Machine-learning estimates for real and hypothetical materials.

Crystal	Symmetry	Case	Theory	Close anti-site pair energy [eV]
intermetallic TaRu3	Pm-3m	Ta_Ru–Ru_Ta double antisite, charge: 0	ML-r²SCAN	0.84